Approximate values from a learned model for known or invented materials (not simulated directly):

With ML-DFT-HSE06, we obtain for glassy silicon-tellurium-selenium-sulfur (16 at.% Si, 13 at.% Te, 16 at.% Se and 55 at.% S) (remark: a learned potential made the glass) a predicted energy gap excluding band tails of 2.38 eV.
Calculations on glassy Si18Ta14.2O60.3N7.5 with ML-DFT-r2SCAN (remark: a learned potential made the glass) yield a predicted E_gap (incl. tail states) of 3.03 eV.
With ML-DFT-r2SCAN, we obtain for amorphous Si42Sc32Ta26 oxynitride with 30% N (remark: a learned potential made the glass) a predicted E_gap (incl. tail states) of 2.87 eV.
With ML-DFT-r2SCAN, we obtain for glassy Si12.6Ta10.6Y10O66.8 (remark: a learned potential made the glass) a predicted E_gap (incl. tail states) of 4.04 eV.
With ML-DFT-HSE06, we obtain for amorphous Si64Al28Ti8 oxide (remark: a learned potential made the glass) a predicted E_gap (incl. tail states) of 4.64 eV.
With ML-DFT-HSE06, we obtain for glassy Si20.9Al14Ta3O45.3N16.8 (remark: a learned potential made the glass) a predicted E_gap (incl. tail states) of 4.13 eV.
Calculations on amorphous Ti54La30Sc10Si6 oxide with ML-DFT-HSE06 (remark: a learned potential made the glass) yield a predicted E_gap (incl. tail states) of 4.46 eV.
With ML-DFT-r2SCAN, we obtain for glassy Al23.4Mg7.3Si5.6Sc4O59.7 (remark: a learned potential made the glass) a predicted E_gap (incl. tail states) of 4.17 eV.
With ML-DFT-r2SCAN, we obtain for glassy Si26.4Sc6.4Al2.9O59.1N5.1 (remark: a learned potential made the glass) a predicted E_gap (incl. tail states) of 3.77 eV.
With ML-DFT-r2SCAN, we obtain for glassy Al28.2Si13.3O38.1N20.5 (remark: a learned potential made the glass) a predicted E_gap (incl. tail states) of 3.28 eV.
With ML-DFT-HSE06, we obtain for glassy Si30.2Sc6.6O48.6N14.5 (remark: a learned potential made the glass) a predicted E_gap (incl. tail states) of 4.49 eV.
Calculations on glassy germanium-silicon-selenium (57 at.% Ge, 10 at.% Si and 33 at.% Se) with ML-r2SCAN+D3 (remark: a learned potential made the glass) yield a predicted energy gap excluding band tails of 1.32 eV.
With ML-DFT-HSE06, we obtain for glassy germanium-silicon-sulfur (6 at.% Ge, 13 at.% Si and 81 at.% S) (remark: a learned potential made the glass) a predicted energy gap excluding band tails of 3.35 eV.
With ML-DFT-HSE06, we obtain for amorphous Ge46Sn20Se34 (remark: a learned potential made the glass) a predicted energy gap excluding band tails of 1.51 eV.
Calculations on glassy arsenic-antimony-tellurium-selenium (13 at.% As, 7 at.% Sb, 16 at.% Te and 64 at.% Se) with ML-r2SCAN+D3 (remark: a learned potential made the glass) yield a predicted energy gap excluding band tails of 1.24 eV.
With ML-DFT-HSE06, we obtain for amorphous As18Ge8Se74 (remark: a learned potential made the glass) a predicted energy gap excluding band tails of 2.27 eV.
Calculations on glassy germanium-antimony-tellurium-selenium (6 at.% Ge, 18 at.% Sb, 18 at.% Te and 58 at.% Se) with ML-r2SCAN+D3 (remark: a learned potential made the glass) yield a predicted energy gap excluding band tails of 1.17 eV.
With ML-DFT-HSE06, we obtain for glassy gallium-germanium-silicon-tellurium-sulfur (28 at.% Ga, 18 at.% Ge, 14 at.% Si, 23 at.% Te and 17 at.% S) (remark: a learned potential made the glass) a predicted energy gap excluding band tails of 1.79 eV.
Calculations on glassy silicon-antimony-tellurium (21 at.% Si, 4 at.% Sb and 75 at.% Te) with ML-DFT-HSE06 (remark: a learned potential made the glass) yield a predicted energy gap excluding band tails of 1.55 eV.
With ML-r2SCAN+D3, we obtain for glassy Ge3SbTe6 (remark: a learned potential made the glass) a predicted energy gap excluding band tails of 0.92 eV.
Calculations on glassy Al13.6Si12.5Mg7.4Y5.5O61 with ML-DFT-HSE06 (remark: a learned potential made the glass) yield a predicted E_gap (incl. tail states) of 5.46 eV.
Calculations on glassy Si22.9Sr7.4La6.6O63.1 with ML-DFT-HSE06 (remark: a learned potential made the glass) yield a predicted E_gap (incl. tail states) of 5.65 eV.
Calculations on amorphous Si84Sr8Y8 oxide with ML-DFT-HSE06 (remark: a learned potential made the glass) yield a predicted E_gap (incl. tail states) of 5.78 eV.
With ML-DFT-r2SCAN, we obtain for glassy Al41.4O51.6N7 (remark: a learned potential made the glass) a predicted E_gap (incl. tail states) of 3.40 eV.